Output of a DFT surrogate for materials that may not exist

With ML-r2SCAN+rVV10, we obtain for Pm-3m TlCl(110) on Pm-3m Ni3Si(110) (remark: this method failed a lab check) a work of interfacial separation of 1.61 J m-2.

With an ML model of a dielectric-dependent hybrid+SOC, we obtain for the interface of Na0.5Ag0.5NbO3 with KNbO3 (substrate: NdScO3(001)) (remark: this method failed a lab check) a CBO (KNbO3 relative to Na0.5Ag0.5NbO3) of -0.16 eV.

Calculations on a film of Fm-3m Ag(100) on P2_1/c As2Se3(010) with ML-r2SCAN+rVV10 with HSE06 band edges (remark: this method failed a lab check) yield an n-type Schottky barrier height of 0.84 eV.

Calculations on the (001) surface of DyMnGaO5 (space group Pbam) (from the bulk band edges) with ML-r2SCAN+U (remark: 4f levels left out) yield an ionisation energy of 6.37 eV.

With ML-r2SCAN+rVV10, we obtain for AgCsCuNbTe4 (space group Pna2_1, no. 33) (temperature: 300) a lattice contribution to the thermal conductivity at 300 K (directional average, single isotope per element, r2SCAN + BTE) of 0.46 W m⁻¹ K⁻¹.

With ML-r2SCAN, quasi-harmonic to first order, we obtain for Nd3O7Sb (space group Cmcm, no. 63) a mean linear thermal expansion coefficient at 300 K from r2SCAN of 7.4 ppm/K.

With ML-r2SCAN+rVV10, we obtain for Mo7H16C7F4 (space group P-1, no. 2) an effective mass of electrons of 5.2 mₑ.

Calculations on Li on Mg's site in MgO (space group Fm-3m) (in the growth that favours it most) with ML-r2SCAN with HSE06 band edges (remark: further charges may be stable) yield a defect formation energy at mid-gap of -0.83 eV.

With ML-HSE06, we obtain for Cu2O7Si3 (10-1) (space group P2_1/m, no. 11) (from the bulk band edges) an ionisation energy of 6.67 eV.

With ML-HSE06+SOC, we obtain for the interface of In0.125Al0.6875Ga0.1875N with Mg0.25Cd0.125Zn0.625O (substrate: In0.125Ga0.875N(0001)) (remark: this method failed a lab check) a VBO (In0.125Al0.6875Ga0.1875N relative to Mg0.25Cd0.125Zn0.625O) of -0.16 eV.

Calculations on O5SSr2 (112) (space group I4/mcm, no. 140) with ML-r²SCAN yield an ionisation energy of 3.87 eV.

Calculations on interstitial Al in Sr3Al2P4 (space group C2/c) with ML-r2SCAN with HSE06 band edges (remark: further charges may be stable) yield a (+1/0) donor level above the valence band of 1.61 eV.

Calculations on the monolayer MoSSe (Se side down)/TiTe2 interface with ML-r2SCAN+rVV10 with HSE06 band edges (remark: this method failed a lab check) yield an n-type Schottky barrier height of 1.32 eV.

Calculations on NaP5 (101) (space group Pnma, no. 62) with ML-r²SCAN yield a specific surface energy of 0.31 J m-2.

With ML-r2SCAN+rVV10, we obtain for amorphous Hf48B37P15 oxide (remark: a learned potential made the glass) an elastic modulus (E) of 86 GPa.

Calculations on the R-3m GeSb2Te4(0001)/Fm-3m KBr(100) interface with ML-r2SCAN+rVV10 with HSE06 band edges yield a VBO (GeSb2Te4 relative to KBr) of 2.11 eV.